| crystal | symmetry | case | functional | median τ of heat-carrying phonons [ps] |
|---|---|---|---|---|
| LuPaO4 | Pmmn | at 300 K | ML-DFT-r2SCAN | 7.5 |
| lanthanum fluoride sulfide | Pnma | at 300 K | ML-r2SCAN+rVV10 | 6.7 |
| K3Th2Ta2As3O15 | C2221 | at 300 K | ML-DFT-r2SCAN | 5.5 |
| Na$_2$P$_2$S$_6$ | Immm | at 300 K | ML-r2SCAN+rVV10 | 2.42 |
| Ag2Al2TeSe3 | C2 | at 300 K | ML-r2SCAN+rVV10 | 5.2 |
| CaSi$_7$N$_{10}$ | Cm | at 300 K | ML-DFT-r2SCAN | 3.36 |
| Hf$_3$VNi$_2$I$_{18}$ | P2$_1$/c | at 300 K | ML-r2SCAN+U+rVV10 | 11.5 |
| Ra$_2$SnO$_4$ | Pbam | at 300 K | ML-DFT-r2SCAN | 10.5 |
| CsDyZnTe$_3$ | Cmcm | at 300 K | ML-r2SCAN+rVV10 | 11.5 |
| Sr$_2$La$_2$O$_5$ | P$\bar{3}$m1 | at 300 K | ML-DFT-r2SCAN | 4.3 |
| wurtzite-derived Mg$_2$PN$_3$ | - | at 300 K | ML-DFT-r2SCAN | 17.5 |
| Ga$_3$SbAs$_2$ | C2/m | at 300 K | ML-r2SCAN+rVV10 | 76 |
| Ba5Sr5Hf4S22 | C2 | at 300 K | ML-r2SCAN+rVV10 | 8.6 |
| Ag$_2$MgSnS$_4$ | I$\bar{4}$2m | at 300 K | ML-DFT-r2SCAN | 3.23 |
| BiAgSe$_2$ | Aea2 | at 300 K | ML-r2SCAN+rVV10 | 5.3 |
| La6AsPN4 | Pmmn | at 300 K | ML-DFT-r2SCAN | 6.5 |